compound & method & remark & valence offset (film less substrate) [eV] \\
\hline
P63/mmc Li3As(0001) on F-43m CdS(110) & ML-r2SCAN+rVV10 with HSE06 band edges & - & 1.7 \\
cubic CdS (111)A/trigonal Se (10-10) heterointerface & ML-r2SCAN+rVV10 with HSE06 band edges & - & -0.3 \\
P4/nmm AgLaOS(102) on F-43m GaP(100) & ML-r2SCAN+rVV10 with HSE06 band edges & - & -0.8 \\
rock-salt KF (100)/cubic Gd2O3 (110) heterointerface & ML-r2SCAN+rVV10 with HSE06 band edges & 4f levels left out & -3.1 \\
Pm-3m SrTiO3(100) on Pm-3m SrTiO3(100), fit 4 & ML-r2SCAN+rVV10 with HSE06 band edges & - & 0.0 \\
orthorhombic PbBr2 (001)/cubic Cu3NbS4 (100) heterointerface & ML-r2SCAN+rVV10 with HSE06 band edges & - & -1.2 \\
monoclinic SrBi2O4 (100)/monoclinic BiVO4 (010) heterointerface & ML-r2SCAN+rVV10 with HSE06 band edges & - & 0.9 \\
zircon-type HfSiO4 (100)/cubic Li2S (110) heterointerface & ML-r2SCAN+rVV10 with HSE06 band edges & - & -2.4 \\
Pna21 ZnCl2(010) on P4mm BaTiO3(100) & ML-r2SCAN+rVV10 with HSE06 band edges & - & -0.4 \\
orthorhombic perovskite NaMgF3 (001)/orthorhombic ZnSiN2 (010) heterointerface & ML-r2SCAN+rVV10 with HSE06 band edges & - & -4.3 \\
cubic CaS (100)/zinc-blende BeTe (110) heterointerface & ML-r2SCAN+rVV10 with HSE06 band edges & - & -1.0 \\
orthorhombic Sb2Se3 (100)/InSe (0001) (P6_3/mmc) heterointerface & ML-r2SCAN+rVV10 with HSE06 band edges & - & 0.2 \\